These calculated values have been blurred a little, so none is exact

crystal & symmetry & case & method & remark & result \\
\hline
ferroelectric orthorhombic hafnia & - & Sr atom occupying a Hf lattice site neighboring a Si atom occupying a Hf lattice site & approximate hybrid DFT (HSE06) & the host may rearrange around Si_Hf–Sr_Hf(0) & transition level above valence band (0/-2) 1.95 eV \\
α-quartz SiO2 & P3221 & C on Si's site next to Ga on Si's site & approximate hybrid DFT (HSE06) & the host may rearrange around C_Si–Ga_Si(+1) & transition level above valence band (+1/0) 0.73 eV \\
alpha-aluminum oxide & - & Ti atom occupying an Al lattice site neighboring a Mg atom occupying an Al lattice site & approximate hybrid DFT (HSE06) & - & transition level above valence band (0/-1) 4.45 eV \\
4H-silicon carbide & - & Si-on-C antisite neighboring a F atom occupying a C lattice site & approximate hybrid DFT (HSE06) & - & transition level above valence band (+3/+1) 0.63 eV \\